Predictions of a model fitted to DFT for materials that may not exist (not calculations).

According to ML-DFT-r2SCAN, a (112)-oriented tetragonal SmVS4 surface (I41/a, tetragonal) has a specific surface energy of 0.47 J/m^2.
At the ML-r2SCAN+rVV10 level, a (123)-oriented tetragonal MnWO4 surface (I41/a, tetragonal) shows a specific surface energy of 0.82 J/m^2.
According to ML-DFT-r2SCAN, the (132) surface of CsAuThTe3 (Cmcm) has a specific surface energy of 0.30 J/m^2.
According to ML-DFT-r2SCAN, a (110)-oriented orthorhombic CdAl3As3O surface (Pmn21, orthorhombic) has a specific surface energy of 0.61 J/m^2.
According to ML-r2SCAN+rVV10, a (0001)-oriented rhombohedral CsSr2As surface (R-3m, rhombohedral) has a specific surface energy of 0.14 J/m^2.
At the ML-r2SCAN+rVV10 level, a (101)-oriented orthorhombic ZnSeO3 surface (Pnma, orthorhombic) shows a specific surface energy of 0.57 J/m^2.
At the ML-DFT-r2SCAN level, a (001)-oriented tetragonal AgCd15S16 surface (I4/mmm, tetragonal) shows a specific surface energy of 0.42 J/m^2.
At the ML-r2SCAN+rVV10 level, the (20-25) surface of Na4Sc6S3Cl7 (R-3m) shows a specific surface energy of 0.44 J/m^2.
According to ML-DFT-r2SCAN, the (20-23) surface of La3BiN (P63/mmc) has a specific surface energy of 0.73 J/m^2.
At the ML-r2SCAN+rVV10 level, a (110)-oriented monoclinic CsAg2TaSe4 surface (Pc, monoclinic) shows a specific surface energy of 0.25 J/m^2.
At the ML-DFT-r2SCAN level, a (130)-oriented orthorhombic Mg3Pd2Sn3 surface (Cmcm, orthorhombic) shows a specific surface energy of 0.74 J/m^2.
According to ML-DFT-PBEsol, a (001)-oriented orthorhombic Er2Pt surface (Pnma, orthorhombic) has a specific surface energy of 1.21 J/m^2.